Estimates, from a fitted model

For each compound: ML-estimated thermal conductivity k [W/(m K)]; ML-estimated Debye characteristic temperature [K]; ML-estimated formation energy [eV/atom]; ML-estimated shear modulus μ [GPa]
scandium digermanate: 7.2 560 -2.87 66
Tl3LiTe2: 0.50 110 -0.46 9.8
NaBTe2 (Fm-3m): 2.02 160 -0.30 9.3
Mn0.97Fe0.016Ga0.004Li0.005CO3: 4.58 520 -1.83 46.7
BiYbK: 1.34 140 -0.78 14.0
monoclinic TiCs2S3 (C2/c): 0.83 170 -1.59 10.4
Al2Mg2Yb: 39.5 340 -0.26 32.8
LiH2As4S6Cl3: 1.01 190 -0.45 7.8
GaCs2As2: 0.87 140 -0.59 8.5
Co3I2Cl12: 1.19 160 -0.66 7.7
WYNbO6: 3.23 460 -2.94 73
La2BaGeSe6: 0.63 220 -1.74 23.0
ordered Mg2Si0.25Sn0.75: 3.84 390 -0.26 36.6
BaRu0.95Pd0.05N2Yb0.02O0.03: 3.88 310 -0.50 46.7
monoclinic ZrMnS3 (C2/m): 1.86 290 -1.49 28.6
Mg0.0043Mn0.97Cd0.0008Ga0.02CO3: 4.20 530 -1.85 47.7
CaSbPd: 22.3 250 -0.96 31.6
LiNSr: 3.42 370 -0.60 30.9
AgKS: 1.07 220 -0.79 16.1
Sr6Gd2Ir4O17: 2.11 330 -2.39 46.9
BiZnK: 2.11 170 -0.36 14.9
NiSiSe3: 4.22 220 -0.48 21.3
Pt0.8924Fe0.0776S2: 31.3 260 -0.37 34.8
Cd0.87Mg0.13Se: 2.84 180 -0.81 15.1
Sr0.4Ba0.6CO3: 1.27 340 -2.53 25.9
ZnHo2S4: 2.77 280 -1.96 29.7
Co3Ti3As4: 4.82 430 -0.74 87
MoTe2O9: 8.5 470 -1.26 80
PrTl3Te3As2: 0.51 140 -0.59 15.8
Cd0.8Mg0.2Se: 2.88 190 -0.86 15.2
KAg2I3: 0.187 100 -0.76 5.6
PdNd2CaO6: 2.59 410 -2.78 65